According to ML-r²SCAN+rVV10 with HSE06 band edges, I4/mmm Ca2ZnN2(001) on F-43m BAs(110) has a valence band discontinuity ΔE_v (positive if higher in Ca2ZnN2) of 0.56 eV.
At the ML-r²SCAN level, F3 Na1 S2 Si1 Ti2(001) in P2, no. 3 shows a surface energy of 0.21 J/m^2.